Predictions of a model fitted to DFT for known or invented materials (not first-principles results).

Compound; Space group; Method; Hydrostatic bulk modulus [GPa]
hexagonal P₂InAg; P6/mmm; ML-r²SCAN; 73
monoclinic CaY₂Se₄; P2/m; ML-r2SCAN+rVV10; 47
Li2HfMnAg2O6; C2/c; ML-r2SCAN+U; 105
monoclinic Hf₁₆Al₃GaAs₄C₈; Pm; ML-r²SCAN; 157
trigonal BaRuCrO₆; P312; ML-r²SCAN; 89
monoclinic MnSn₂F₆; P2₁/m; ML-r2SCAN+U+rVV10; 17
orthorhombic Fe₃InO; Cmcm; ML-r²SCAN; 126
trigonal CaMgO₂; P3̄1c; ML-r²SCAN; 134